Calculated results with some random noise added

m-HfO₂, C_O-Si_Hf complex / approximate HSE06 / E(4+/3+) - E_VBM: 2.51 eV